PdCoO2/Si(110) interface
functional: ML-r2SCAN with HSE06 band edges
remark: this method failed a lab check
electron barrier: 0.19 eV

ErAu2/ZnO(0001) interface
functional: ML-r2SCAN with HSE06 band edges
remark: this method failed a lab check; 4f levels left out
electron barrier: -0.75 eV

Mo3Si on BP(001)
functional: ML-r2SCAN with HSE06 band edges
remark: this method failed a lab check
electron barrier: 1.18 eV

ZrZn/c-BN(110) interface
functional: ML-r2SCAN with HSE06 band edges
remark: this method failed a lab check
electron barrier: 3.15 eV

Pt3Zn/CdTe(110) interface
functional: ML-r2SCAN with HSE06 band edges
remark: this method failed a lab check
electron barrier: 0.19 eV

NiZn/Si(001) interface
functional: ML-r2SCAN with HSE06 band edges
remark: this method failed a lab check
electron barrier: 0.48 eV

Ta2AlC/Ga2AsP(001) interface
functional: ML-r2SCAN with HSE06 band edges
remark: this method failed a lab check
electron barrier: 0.81 eV

YIn3 on O-terminated diamond(110)
functional: ML-r2SCAN with HSE06 band edges
remark: this method failed a lab check
electron barrier: 3.83 eV

TaPd3/GaSb(001) interface
functional: ML-r2SCAN with HSE06 band edges
remark: this method failed a lab check
electron barrier: 0.41 eV

NbGa3/Ga2AsSb(001) interface
functional: ML-r2SCAN with HSE06 band edges
remark: this method failed a lab check
electron barrier: 0.15 eV

Ti2AlC on diamond(001)
functional: ML-r2SCAN with HSE06 band edges
remark: this method failed a lab check
electron barrier: 3.91 eV

Zr5Te4/ZnO(10-10) interface
functional: ML-r2SCAN with HSE06 band edges
remark: this method failed a lab check
electron barrier: -0.29 eV

TaSn2 on Cd2SeTe(001)
functional: ML-r2SCAN with HSE06 band edges
remark: this method failed a lab check
electron barrier: 0.11 eV

PdZn/α-Ga2O3(0001) interface
functional: ML-r2SCAN with HSE06 band edges
remark: this method failed a lab check
electron barrier: 1.36 eV

HfN on Ge(110)
functional: ML-r2SCAN with HSE06 band edges
remark: this method failed a lab check
electron barrier: 0.67 eV

Yb/AlN(10-10) interface
functional: ML-r2SCAN with HSE06 band edges
remark: this method failed a lab check
electron barrier: 2.51 eV

Rh/diamond(001) interface
functional: ML-r2SCAN with HSE06 band edges
remark: this method failed a lab check
electron barrier: 4.39 eV

LaH2 on 3C-SiC(001)
functional: ML-r2SCAN with HSE06 band edges
remark: this method failed a lab check
electron barrier: 0.44 eV

Li/4H-SiC(000-1) interface
functional: ML-r2SCAN with HSE06 band edges
remark: this method failed a lab check
electron barrier: 2.36 eV

NbCr2/InGaAs2(110) interface
functional: ML-r2SCAN with HSE06 band edges
remark: this method failed a lab check
electron barrier: -0.12 eV

ScIn3 on GaP(110)
functional: ML-r2SCAN with HSE06 band edges
remark: this method failed a lab check
electron barrier: 1.10 eV

PdSi/AlN(0001) interface
functional: ML-r2SCAN with HSE06 band edges
remark: this method failed a lab check
electron barrier: 2.72 eV

Ti5Si3 on AlGaN2(10-10)
functional: ML-r2SCAN with HSE06 band edges
remark: this method failed a lab check
electron barrier: 1.50 eV

Mo3Si/H-terminated diamond(111) interface
functional: ML-r2SCAN with HSE06 band edges
remark: this method failed a lab check
electron barrier: 4.76 eV

PtAl2/diamond(110) interface
functional: ML-r2SCAN with HSE06 band edges
remark: this method failed a lab check
electron barrier: 4.43 eV

VZn3/6H-SiC(0001) interface
functional: ML-r2SCAN with HSE06 band edges
remark: this method failed a lab check
electron barrier: 1.06 eV

Zr5Ge3/O-terminated diamond(111) interface
functional: ML-r2SCAN with HSE06 band edges
remark: this method failed a lab check
electron barrier: 3.62 eV

NiBi2/4H-SiC(0001) interface
functional: ML-r2SCAN with HSE06 band edges
remark: this method failed a lab check
electron barrier: 1.35 eV

MoRh3/c-BN(110) interface
functional: ML-r2SCAN with HSE06 band edges
remark: this method failed a lab check
electron barrier: 3.09 eV

Ir2Si/AlSb(001) interface
functional: ML-r2SCAN with HSE06 band edges
remark: this method failed a lab check
electron barrier: 0.99 eV

Ti4P3/GaAs(110) interface
functional: ML-r2SCAN with HSE06 band edges
remark: this method failed a lab check
electron barrier: 0.56 eV

NbCrN on GaN(000-1)
functional: ML-r2SCAN with HSE06 band edges
remark: this method failed a lab check
electron barrier: 0.89 eV